Estimates, from a fitted model

Columns: ML-estimated lattice thermal conductivity [W/(m K)]; ML-estimated bulk modulus [gigapascals]; ML-estimated highest optical phonon frequency [cm-1]; ML-estimated enthalpy of formation [eV/atom]
Y₄Si₅Pd₉ = 2.83 130 340 -0.98
potassium indium arsenide (K₃InAs₂) = 0.80 21 220 -0.56
Cu0.0092Y0.0008Bi2O3 = 0.80 57 610 -1.21
thallium yttrium sulfide (TlYS₂) = 1.60 48 270 -1.69
strontium indium phosphide (Sr₃In₂P₄) = 2.04 51 310 -0.96
cerium lanthanum ruthenium antimonide (Ce₀.₇₂₈La₀.₁₈₂Ru₄Sb₁₁.₉₇) = 1.73 100 240 -0.36
K₀.₈Cs₀.₂NaZnS₂ = 1.35 31 350 -1.27
calcium ruthenium iron antimonide (Ca₀.₉₈Ru₃.₃₂Fe₀.₆₈Sb₁₂.₀₈) = 1.51 100 250 -0.28
Ga0.72Sn0.28Pd = 1.53 130 220 -0.61
CoSi₀.₉₉Ge₀.₀₁ = 9.8 210 430 -0.48
SmBa3P3 (P63/mmc) = 1.22 42 280 -1.37
ytterbium iron ruthenium antimonide (Yb₀.₉₄Fe₃.₉₂Ru₀.₀₈Sb₁₂.₀₇) = 1.21 90 260 -0.19
orthorhombic iron cobalt arsenide (Fe₀.₂₆Co₀.₇₄As₂) (No. 58) = 12.6 140 340 -0.29
strontium calcium cobalt arsenide (Sr₀.₄Ca₀.₆Co₁.₈₆As₂) = 4.23 62 280 -0.63
IrSe₃Sn = 5.9 53 240 -0.46
lanthanum cobalt antimonide (LaCo₄Sb₁₂) = 2.42 90 250 -0.28